Estimates, from a fitted model

Columns: ML-estimated thermal conductivity λ [W/(cm K)]; ML-estimated bulk modulus [GPa]; ML-estimated volume per atom [Å³/atom]; ML-estimated formation enthalpy [eV/atom]; ML-estimated characteristic Debye temperature [kelvin]
tetragonal Sr<sub>3</sub>Ru<sub>2</sub>S<sub>7</sub> (space group I4/mmm, No. 139) = 0.0154 69 22.1 -1.34 268
LiK<sub>2</sub>I<sub>3</sub> = 0.0094 13.9 37.9 -1.60 142
Te<sub>2</sub>Sn = 0.0166 29.0 31.5 -0.21 153
CsNdAl3Ag3Te8 = 0.00405 25.4 31.3 -0.74 157
MgC<sub>0.85</sub>N<sub>0.15</sub>O<sub>3</sub> = 0.055 97 9.91 -2.15 631
RbLaTi<sub>2</sub>O<sub>6</sub> = 0.0210 122 12.78 -3.33 478
Cu<sub>0.55</sub>Ag<sub>0.4</sub>In<sub>0.5</sub>Ga<sub>0.5</sub>Te<sub>2</sub> = 0.0172 42.4 29.4 -0.32 192
Rb<sub>3</sub>P = 0.0076 14.4 40.6 -0.34 142
Ca<sub>2</sub>Si<sub>0.1</sub>Ge<sub>0.9</sub> = 0.0127 40.1 28.3 -0.67 314
Al<sub>0.8</sub>B<sub>0.2</sub>N = 0.126 218 9.71 -1.50 955
Sr0.75Ba0.25Cu2Sb2 = 0.168 63 22.8 -0.53 239
Ga<sub>2</sub>BiSb = 0.075 56 29.8 -0.13 224
K<sub>5</sub>MoS<sub>4</sub>N = 0.0116 20.4 27.6 -1.08 205
Zr<sub>1.12</sub>Ir<sub>0.98</sub>Sb<sub>0.18</sub>Bi<sub>0.72</sub> = 0.0431 153 21.0 -0.85 259
CsAgSe = 0.0059 21.5 32.6 -0.83 142
cubic KF<sub>2</sub> (space group Fm-3m, No. 225) = 0.0188 24.7 16.86 -1.95 241
Cr<sub>2</sub>Si<sub>3</sub> = 0.086 168 12.09 -0.27 768
In0.3Ce1.7O3 = 0.0259 128 15.79 -3.53 374
LaCu0.12Te2Au0.28 = 0.0072 52 30.8 -1.35 198
InSiS3 (space group R-3) = 0.0166 37.0 22.1 -0.77 249
LiY0.2Lu0.8F4 = 0.0381 85 11.66 -4.03 368
Ca<sub>2.208</sub>Ba<sub>0.75</sub>Mn<sub>0.003</sub>Bi<sub>0.099</sub>Ga<sub>1.94</sub>Si<sub>3</sub>O<sub>12</sub> = 0.0322 136 11.73 -3.11 574
Zr<sub>3</sub>MnSb<sub>4</sub>Pd<sub>3</sub> = 0.0282 107 20.1 -0.76 242
InSnTe<sub>3</sub> = 0.0056 29.2 32.9 -0.28 150